Estimated by a model fitted to DFT

formula	symmetry	system	functional	result
wurtzite ZnO	-	C interstitial paired with interstitial H	surrogate HSE06	binding energy of the complex formed via C_i(+2) + H_i(+1) → C_i–H_i(+3) -0.73 eV
hexagonal La2O3	P-3m1	complex of As at a La site and a V_La vacancy	ML-predicted HSE06	binding energy (positive if they attract) (As_La(+2) + v_La(-1) → As_La–v_La(+1)) 0.69 eV
zinc-blende GaAs	F-43m	Ga_As-F_i pair	surrogate HSE06	binding energy (attraction positive) for Ga_As(+1) + F_i(-1) → Ga_As–F_i(0) 0.99 eV
2H-AlN	-	Al-on-N substitution directly beside a single Fe atom replacing Al	ML-HSE06	pair binding energy at total charge +3 2.88 eV
monoclinic HfO2	-	Mg substituting for Hf next to the Na_Hf substitutional defect	ML-estimated HSE06	binding energy of the neutral pair 1.16 eV
diamond cubic Si	Fd-3m	Pd replacing a Si atom next to a C interstitial	surrogate HSE06	binding energy (positive if they attract) (Fermi level at the valence band's top) 1.04 eV
β-Ga2O3	-	Be_Ga-Cu_i complex	estimated HSE06	binding energy with pair and constituents neutral 4.09 eV
β-Si3N4	-	nearest-neighbor pair of interstitial hydrogen and a zirconium atom occupying a silicon site	ML-predicted HSE06	complex binding energy with E_F at mid-gap 0.31 eV